Estimates, from a fitted model

ML-estimated fundamental band gap [electron-volts]
MgPrAsO, 2.0
lanthanum zirconium telluride La2ZrTe5, 0.37
lead ruthenium vanadium oxide PbRu2V2O11 [No. 8], 0.8
C2HO2F3, 5.5
BiI0.7Br0.3O, 1.8
CdHg3C6S5.64O0.36N6Cl2, 3.5
WZr4BrN7, 2.1
Al0.47In0.53As [F-43m], 1.5
BiSb4S7, 1.4
platinum tin antimonide PtSn1.61Sb1.39, 0.11
Lu0.68Tm0.32PO4, 8.3
NaPSe2, 2.1
CsYbSe1.84O0.16, 2.1
cadmium nickel oxide Cd0.96Ni0.04O, 2.4
ZrTe0.08Se1.92, 0.9
potassium cerium oxide K8CeO6, 3.1
MnAs4S7 [No. 12], 1.7
AgBr0.98Cl0.02, 2.6
Ti2H4IrIN5, 1.5
ZnCd3Se2Br4, 2.7
CdPF, 2.0
La4TiS4O4, 1.4
Sn2Bi2O7, 2.8
europium lead sulfide Eu0.96Pb0.04S, 1.7
BaMnAl2Se2O10, 3.9
rubidium indium telluride RbInTe2 [No. 140], 1.8
In0.1Ga0.93As0.9P0.07, 1.4
CdScLiO3, 4.4
potassium zinc bismuth selenide K2ZnBi2Se5, 1.3
AlAs0.4Sb0.6, 1.7
DySbO4, 4.2
rubidium aluminum cadmium sulfide RbAlCdS3 [No. 63], 3.4